- Ca4Ge2N4V3 in P6_3/mmc, hexagonal: ML-DFT (r2SCAN) mean atomic volume 15.5 Å^3/atom
- CaO11P4 in Cmce, orthorhombic: ML-DFT (r2SCAN) valence-band separation Ev1 − Ev2 0.001 eV
- Zn0.1875Mg0.8125Te/Zn0.1875Mg0.8125Se0.25Te0.75 heterojunction grown on CdTe(001): ML-HSE06 with spin–orbit coupling estimated bandgap of Zn0.1875Mg0.8125Te 2.56 eV
- Ba2NiRu4Si3 in P-4m2, tetragonal: ML-DFT (r2SCAN) reflectivity at 650 nm 48.1 %